A machine-learned model estimated all of the following values to approximate the stated functional; they are not calculations or measurements. Some random noise has been added.

The short answer is that the surrogate HSE06 binding energy (neutral pair relative to its separate neutral parts, positive if bound) for one Ba atom in place of a host Ge atom next to Sr substituting for Ge in germanium is 2.24 eV.
Based on surrogate r2SCAN, the segregation energy per atom (most stable interface position minus a position inside the semiconductor) for the Mg-on-Si substitution at the junction of LaRh2 and SiGe(001) (remark: an idealized interface) is estimated at -2.3 eV.
The segregation energy per dopant atom for a single P atom replacing Si where Hf5Ge3 meets Si(001) (remark: an idealized interface), according to surrogate r2SCAN, is -0.70 eV.
The surrogate r2SCAN prediction for the relaxed work of separation (cost per unit area of detaching the film, with the impurity on the more favourable face) of Be(0001) deposited over F at an areal density of 14.2 nm^-2 on Ti-ended TiB2(0001) (aluminium diboride structure) (remark: not checked against measurements) is 0.3 J/m².
For interstitial Cl at the plane of contact between Nb5Si3 (relaxed from COD 1528784) and Ge(111) (remark: an idealized interface), the bulk-to-interface segregation energy at the surrogate r2SCAN level of theory is -2.7 eV.
The surrogate r2SCAN result for the best-site segregation energy (interface minus semiconductor interior) of a single Pt interstitial at the boundary between Ge(001) and a film of amorphous HfO2 (remark: an idealized interface; a learned potential made the glass) is -0.9 eV.
For the Na(110)/Sc2O3(110) (bixbyite structure) boundary decorated with 1.1e15 F atoms per square centimetre (remark: this method failed a lab check: a work of adhesion's change between two substrates), the relaxed work of separation expected from surrogate r2SCAN+rVV10 is about 1.12 J/m².
According to surrogate r2SCAN+rVV10, the film-substrate work of separation (including relaxation, with the impurity remaining on the surface where it is more stable) for Nb(110) on BaF2(110) (fluorite structure) with 3.7 atoms of S per square nanometre trapped beneath the film (remark: this method failed a lab check: a work of adhesion's change between two substrates) equals about 0.4 J/m2.
Applied to the TiAl(101)/ZrO2-ended cubic perovskite-type BaZrO3(001) junction incorporating S at 0.79 monolayer coverage (remark: this method failed a lab check: a work of adhesion's change between two substrates), surrogate r2SCAN+rVV10 gives the work of separation after relaxation as 0.57 J/m2.
